CaSnO3 (Pnma), Sm on Sn's site; ML-r2SCAN with HSE06 band edges (remark: further charges may be stable; 4f levels left out); trap level E_t − E_v (0/-1) 1.14 eV
In2Si4O9 (P63/m), Si vacancy; ML-HSE06 (remark: further charges may be stable); trap level E_t − E_v (0/-1) 0.74 eV
BeSiB2As4 (I-4, no. 82), As_B center; ML-r2SCAN with HSE06 band edges (remark: further charges may be stable); trap level E_t − E_v (0/-1) 1.65 eV
Ba2MgGe2O7 (C2/c), Ba on Mg's site; ML-DD-RSH-CAM (remark: further charges may be stable); trap level E_t − E_v (0/-1) 7.03 eV
HfGeC6 (P63mc), Hf vacancy; ML-r2SCAN with HSE06 band edges (remark: further charges may be stable); trap level E_t − E_v (0/-1) 0.82 eV
NaAuSe (Cmcm, no. 63), v_Na center; ML-r2SCAN+rVV10 with HSE06 band edges (remark: further charges may be stable); trap level E_t − E_v (0/-1) 0.15 eV
ordered Ga0.875In0.125P (F-43m, no. 216), P_Ga center; ML-r2SCAN with HSE06 band edges (remark: further charges may be stable); trap level E_t − E_v (0/-1) 1.88 eV
Mg6TeS5 (C2/m), N on Te's site; ML-DD-RSH-CAM (remark: further charges may be stable); trap level E_t − E_v (0/-1) 0.34 eV
Bi3ScO6 (R-3, no. 148), v_O center; ML-r2SCAN+rVV10 with HSE06 band edges (remark: further charges may be stable); trap level E_t − E_v (0/-1) 2.87 eV
AgAlSnS4 (Imma, no. 74), S_Sn center; ML-HSE06 (remark: further charges may be stable); trap level E_t − E_v (0/-1) 1.29 eV
Ag2HgGeTe2S2 (C2, no. 5), Mg_Hg center; ML-HSE06 (remark: further charges may be stable); trap level E_t − E_v (0/-1) 1.20 eV
BaCu2SnS4 (P3_121, no. 152), N_S center; ML-HSE06 (remark: further charges may be stable); trap level E_t − E_v (0/-1) 0.60 eV